Estimated by a model fitted to DFT

{"formula": "hcp Ti", "case": "vacancy-mediated Hf diffusion on the Ti sublattice", "xc": "ML-predicted r2SCAN", "migration barrier [eV]": 0.68}
{"formula": "rutile GeO2", "case": "In diffusing interstitially, +1 charge state", "xc": "estimated r2SCAN", "migration barrier [eV]": 0.96}
{"formula": "BN", "sg": "F-43m", "case": "Pd migration by the interstitial mechanism, zinc-blende, charge +2", "xc": "ML-r2SCAN", "migration barrier [eV]": 2.11}
{"formula": "zinc-blende AlAs", "case": "Ga diffusing interstitially, +1 charge state", "xc": "ML-predicted HSE06", "migration barrier [eV]": 1.18}
{"formula": "diamond-cubic C", "case": "vacancy-mediated Mo diffusion on the C sublattice, -2 charge state", "xc": "ML-predicted HSE06", "migration barrier [eV]": 7.99}
{"formula": "zinc-blende ZnTe", "case": "B diffusing interstitially, neutral", "xc": "ML-predicted r2SCAN", "migration barrier [eV]": 0.7}
{"formula": "Sc2O3", "sg": "Ia-3", "case": "Be migration by the interstitial mechanism, bixbyite, charge +2", "xc": "ML-r2SCAN", "migration barrier [eV]": 1.81}
{"formula": "zinc-blende CdTe", "case": "Ti diffusing interstitially, +4 charge state", "xc": "surrogate r2SCAN", "migration barrier [eV]": 1.33}
{"formula": "zinc-blende GaSb", "case": "vacancy-mediated B diffusion on the Ga sublattice, +1 charge state", "xc": "ML-HSE06", "migration barrier [eV]": 2.14}
{"formula": "tetragonal SnO", "case": "Re diffusing interstitially, +3 charge state", "xc": "ML-estimated HSE06", "migration barrier [eV]": 1.49}
{"formula": "HfZrO4", "sg": "Pc", "case": "N migration by the interstitial mechanism, ordered ferroelectric, charge -1", "xc": "surrogate HSE06", "migration barrier [eV]": 1.04}
{"formula": "wurtzite ZnO", "case": "vacancy-mediated Nb diffusion on the Zn sublattice, +1 charge state", "xc": "surrogate HSE06", "migration barrier [eV]": 1.77}
{"formula": "zinc-blende GaP", "case": "vacancy-mediated C diffusion on the P sublattice, neutral", "xc": "ML-r2SCAN", "migration barrier [eV]": 2.62}
{"formula": "diamond-cubic Si", "case": "vacancy-mediated B diffusion on the Si sublattice, -2 charge state", "xc": "estimated HSE06", "migration barrier [eV]": 2.23}
{"formula": "corundum Al2O3", "case": "vacancy-mediated K diffusion on the Al sublattice, -5 charge state", "xc": "ML-HSE06", "migration barrier [eV]": 2.59}
{"formula": "ZnSe", "sg": "F-43m", "case": "Ga migration by the interstitial mechanism, zinc-blende, charge +1", "xc": "estimated HSE06", "migration barrier [eV]": 0.95}